Machine-learning estimates, not calculations

[ML-predicted HSE06] alpha-quartz germania, scandium–vacancy complex (ScGe–VGe) (remark: shallow levels aren't counted): (2-/-) CTL above the VBM = 3.98 eV
[ML-HSE06] theta-aluminum oxide, carbon–lithium complex (C_O–Li_i) (remark: shallow levels aren't counted): (4+/5+) CTL above the VBM = 0.82 eV
[ML-estimated HSE06] monoclinic hafnia (#14), barium–tellurium complex (BaHf–TeO) (remark: shallow levels aren't counted): (2+/4+) CTL above the VBM = 1.47 eV
[surrogate HSE06] wurtzite gallium nitride (#186), carbon–nitrogen complex (C_N–N_i) (remark: shallow levels aren't counted): (-/0) CTL above the VBM = 2.98 eV
[ML-estimated HSE06] diamond cubic Si (Fd-3m), Se on Si's site next to interstitial Fe (remark: shallow levels aren't counted): (0/+) CTL above the VBM = 0.76 eV
[estimated HSE06] quartz (silica) (#154), sulfur–nitrogen complex (S_O–N_i) (remark: shallow levels aren't counted): (2+/3+) CTL above the VBM = 0.1 eV
[ML-HSE06] monoclinic HZO (HfZrO4) (#7), tungsten–sodium complex (W_Hf–Na_i), ordered alloy (remark: shallow levels aren't counted): (0/+) CTL above the VBM = 4.5 eV
[surrogate HSE06] 4H-silicon carbide, indium–scandium complex (InC–ScSi) (remark: shallow levels aren't counted): (2-/-) CTL above the VBM = 2.45 eV
[ML-predicted HSE06] cubic yttria, tellurium–yttrium complex (TeO–YO) (remark: shallow levels aren't counted): (2-/-) CTL above the VBM = 5.53 eV
[estimated HSE06] beta-Ga2O3 (C2/m), K on Ga's site next to interstitial K (remark: shallow levels aren't counted): (0/+) CTL above the VBM = 1.11 eV
[ML-predicted HSE06] m-zirconium dioxide, nitrogen at the oxygen position next to the vanadium interstitial (remark: shallow levels aren't counted): (4+/5+) CTL above the VBM = 1.06 eV
[ML-HSE06] cubic diamond (carbon), sulfur–sodium complex (S_C–Na_i) (remark: shallow levels aren't counted): (2+/3+) CTL above the VBM = 0.88 eV